# Estimates from a network trained on simulations for known or invented materials (not calculations)

Compound; Symmetry; Case; Functional; Remark; Result
AlFeCuO4; P21, no. 4; (10-1) face, from the bulk band edges; ML-r2SCAN+U; -; E_vac − E_VBM 6.1 eV
P4/mmm CuAu(001) on Pnma SrHfO3(010); -; -; ML-r2SCAN+rVV10; this method failed a lab check; work of interfacial separation 1.7 J/m2
non-crystalline Ge21Si14Se65 (at.%); -; -; ML-r2SCAN+rVV10; a learned potential made the glass; mass density (ρ) 3.8 g/cm3
CoSc27B53; P-6m2, no. 187; -; ML-r2SCAN; -; estimated band gap 0.0 eV
YVO4; I41/amd; Mo on V's site; ML-DD-RSH-CAM; further charges may be stable; (+1/0) charge transition level above the VBM 4.6 eV
Tl2Fe2SbPdF12; P1, no. 1; (012) face, from the bulk band edges; ML-HSE06; -; E_vac − E_VBM 6.8 eV
In4Ti4Ce8N7; Pmma, no. 51; (011) face; ML-r2SCAN; -; surface energy per unit area 1.2 J/m2
BiIn3(BO3)4; R32; at 300 K; ML-r2SCAN+U; -; isotopically pure lattice thermal conductivity 4 W/m·K
bcc Ta; -; dilute-limit Hf incorporation; ML-r2SCAN; -; solution energy relative to the elemental solute 0.5 eV
GaMgBiS4; P4/nnc, no. 126; (100) face; ML-r2SCAN+rVV10; -; surface energy per unit area 0.4 J/m2
A15 W; -; dilute-limit Mo incorporation; ML-r2SCAN; -; solution energy relative to the elemental solute 0.0 eV
Sc2S3; C2/m, no. 12; -; ML-r2SCAN+rVV10; -; effective hole mass 0.7 m0
YGe/Ga2AsP(110) interface; -; -; ML-r2SCAN with HSE06 band edges; this method failed a lab check; Schottky barrier height for electrons 1.0 eV
InGe2S4; Pmm2, no. 25; -; ML-r2SCAN+rVV10; without LO-TO splitting; highest-frequency Γ mode without LO–TO splitting 358 cm^-1
PtGeO4; Fdd2, no. 43; neutral O vacancy, O-rich conditions; ML-r2SCAN; -; ΔEf 2.5 eV
bilayer IrS2; -; -; ML-r2SCAN+rVV10; this method failed a lab check; interlayer separation energy 0.56 J/m2
Zr3PdO8; P1, no. 1; Ho substituting for Pd, defect formation energy minimized over growth conditions; ML-r2SCAN with HSE06 band edges; further charges may be stable; defect formation energy at mid-gap 1.4 eV
Fe2CaSrSb2F2; P4mm, no. 99; -; ML-r2SCAN; without LO-TO splitting; highest-frequency Γ mode without LO–TO splitting 288 cm^-1
Zn6MoY; P4/mmm, no. 123; -; ML-r2SCAN; -; plasma energy ħω_p 3.6 eV
RhTh2F4; P-4m2, no. 115; -; ML-r2SCAN; -; room-temperature resistivity 64 micro-ohm cm
V2CdO6; C2/m, no. 12; diffusion of interstitial Cd, ion charge: 2, path: the easiest; ML-r2SCAN on a learned potential's paths; -; diffusion barrier 0.4 eV
BeSiN2(010)/GeF2(100); -; -; ML-r2SCAN+rVV10 with HSE06 band edges; -; Ev(BeSiN2) - Ev(GeF2) -0.4 eV
PtCo2Zn5; I4/mcm, no. 140; -; ML-r2SCAN; -; plasma energy ħω_p 3.7 eV
Pb2In4Hg2Mn; P2/m, no. 10; -; ML-r2SCAN; -; estimated band gap 0.0 eV
bilayer of MoO3; -; -; ML-r2SCAN+rVV10; this method failed a lab check; interlayer separation energy 0.38 J/m2
ZrRh2S5; P-1, no. 2; -; ML-r2SCAN+rVV10; -; conduction-band effective mass 0.9 m0
Cu3Pd2Ti2; C2/m, no. 12; (110) face; ML-r2SCAN; -; surface energy per unit area 1.9 J/m2
single-layer GeS/NiTe2; -; -; ML-r2SCAN+rVV10; -; energy per unit area to separate the interface into unrelaxed slabs 0.4 J/m2
MgHf4Ba10B2N14; C2, no. 5; -; ML-r2SCAN; -; B0 63 GPa
Ga5Al20TaLa3; Pmmn, no. 59; -; ML-r2SCAN; -; formation energy per atom -0.3 eV per atom
CdC2O2Cl2H6I2; P-1, no. 2; -; ML-r2SCAN+rVV10; without LO-TO splitting; highest-frequency Γ mode without LO–TO splitting 3592 cm^-1
BaHf8BGa26InO5; I4mm, no. 107; (001) face; ML-RPBE; -; adsorption energy of atomic hydrogen at the GGA-RPBE level 0.0 eV